Approximate values from a learned model (not first-principles results).

When W₃Ga/a-HfSiO₄ is calculated with ML-r²SCAN (remark: a learned potential made the glass; this method failed a lab check), the effective workfunction Φ_eff is 4.33 eV.
We ran ML-r²SCAN on crystalline Ag₃Cu/a-HfO₂ (remark: a learned potential made the glass; this method failed a lab check) and found that its effective workfunction Φ_eff is 4.27 eV.
We ran ML-r²SCAN on crystalline Al/a-ZrO₂, interfacial oxygen 7 nm⁻² (remark: a learned potential made the glass; this method failed a lab check) and found that its effective workfunction Φ_eff is 3.48 eV.
We ran ML-r²SCAN on crystalline W3ReC4 on amorphous Al2O3 with 7 O/nm² between them (remark: a learned potential made the glass; this method failed a lab check) and found that its effective workfunction Φ_eff is 4.95 eV.
When OsW/a-ZrO₂ is calculated with ML-r²SCAN (remark: a learned potential made the glass; this method failed a lab check), the effective workfunction Φ_eff is 4.24 eV.
We ran ML-r²SCAN on crystalline VAlN₂/a-ZrO₂ (remark: a learned potential made the glass; this method failed a lab check) and found that its effective workfunction Φ_eff is 3.65 eV.
We ran ML-r²SCAN on TaSi3 on amorphous ZrO2 (remark: a learned potential made the glass; this method failed a lab check) and found that its effective workfunction Φ_eff is 3.98 eV.
We ran ML-r²SCAN on CaCd/a-Al₂O₃, interfacial oxygen 2 nm⁻² (remark: a learned potential made the glass; this method failed a lab check) and found that its effective workfunction Φ_eff is 3.39 eV.
We ran ML-r²SCAN on crystalline Lu on amorphous ZrO2 with 4.5 O/nm² between them (remark: a learned potential made the glass; this method failed a lab check) and found that its effective workfunction Φ_eff is 3.45 eV.
We ran ML-r²SCAN on largely disordered La₃Pt/a-SiO₂ (remark: a learned potential made the glass; this method failed a lab check) and found that its effective workfunction Φ_eff is 3.03 eV.
We ran ML-r²SCAN on crystalline NbTiN₂/a-HfO₂, interfacial oxygen 2 nm⁻² (remark: a learned potential made the glass; this method failed a lab check) and found that its effective workfunction Φ_eff is 4.41 eV.
We ran ML-r²SCAN on crystalline RuTa/a-HfO₂, interfacial oxygen 4.5 nm⁻² (remark: a learned potential made the glass; this method failed a lab check) and found that its effective workfunction Φ_eff is 4.36 eV.
When crystalline Ta₃CoN₄/a-HfO₂ is calculated with ML-r²SCAN (remark: a learned potential made the glass; this method failed a lab check), the effective workfunction Φ_eff is 4.58 eV.
When crystalline Mo₃VC₄/a-HfO₂, interfacial oxygen 2 nm⁻² is calculated with ML-r²SCAN (remark: a learned potential made the glass; this method failed a lab check), the effective workfunction Φ_eff is 4.18 eV.
We ran ML-r²SCAN on La3Os on amorphous ZrO2 with 7 O/nm² between them (remark: a learned potential made the glass; this method failed a lab check) and found that its effective workfunction Φ_eff is 3.49 eV.
When Sn/a-HfSiO₄ is calculated with ML-r²SCAN (remark: a learned potential made the glass; this method failed a lab check), the effective workfunction Φ_eff is 4.39 eV.
We ran ML-r²SCAN on PtTi/a-Al₂O₃ (remark: a learned potential made the glass; this method failed a lab check) and found that its effective workfunction Φ_eff is 4.01 eV.
When crystalline Nb₃Ru/a-Al₂O₃, interfacial oxygen 2 nm⁻² is calculated with ML-r²SCAN (remark: a learned potential made the glass; this method failed a lab check), the effective workfunction Φ_eff is 4.11 eV.
We ran ML-r²SCAN on crystalline Hf₃WC₄/a-Al₂O₃, interfacial oxygen 4.5 nm⁻² (remark: a learned potential made the glass; this method failed a lab check) and found that its effective workfunction Φ_eff is 3.89 eV.
We ran ML-r²SCAN on TaSi/a-SiO₂ (remark: a learned potential made the glass; this method failed a lab check) and found that its effective workfunction Φ_eff is 4.29 eV.
When Lu₃Ru/a-SiO₂ is calculated with ML-r²SCAN (remark: a learned potential made the glass; this method failed a lab check), the effective workfunction Φ_eff is 3.25 eV.
When Sr₃Nb/a-HfSiO₄ is calculated with ML-r²SCAN (remark: a learned potential made the glass; this method failed a lab check), the effective workfunction Φ_eff is 3.64 eV.
When CaSi on amorphous HfO2 with 4.5 O/nm² between them is calculated with ML-r²SCAN (remark: a learned potential made the glass; this method failed a lab check), the effective workfunction Φ_eff is 3.44 eV.
When Ta₃Ag/a-ZrO₂, interfacial oxygen 2 nm⁻² is calculated with ML-r²SCAN (remark: a learned potential made the glass; this method failed a lab check), the effective workfunction Φ_eff is 3.88 eV.
When crystalline RuV/a-ZrO₂ is calculated with ML-r²SCAN (remark: a learned potential made the glass; this method failed a lab check), the effective workfunction Φ_eff is 4.05 eV.
We ran ML-r²SCAN on Ir₃Sn/a-Al₂O₃ (remark: a learned potential made the glass; this method failed a lab check) and found that its effective workfunction Φ_eff is 4.67 eV.
When BiMo/a-HfO₂ is calculated with ML-r²SCAN (remark: a learned potential made the glass; this method failed a lab check), the effective workfunction Φ_eff is 4.24 eV.
We ran ML-r²SCAN on largely disordered PtZr/a-HfO₂ (remark: a learned potential made the glass; this method failed a lab check) and found that its effective workfunction Φ_eff is 3.67 eV.
When largely disordered AgPb/a-HfSiO₄ is calculated with ML-r²SCAN (remark: a learned potential made the glass; this method failed a lab check), the effective workfunction Φ_eff is 4.18 eV.
We ran ML-r²SCAN on Ni3Y on amorphous Al2O3 (remark: a learned potential made the glass; this method failed a lab check) and found that its effective workfunction Φ_eff is 3.71 eV.
We ran ML-r²SCAN on crystalline CoC/a-ZrO₂ (remark: a learned potential made the glass; this method failed a lab check) and found that its effective workfunction Φ_eff is 4.30 eV.
We ran ML-r²SCAN on Ru₃Ir/a-ZrO₂, interfacial oxygen 2 nm⁻² (remark: a learned potential made the glass; this method failed a lab check) and found that its effective workfunction Φ_eff is 4.76 eV.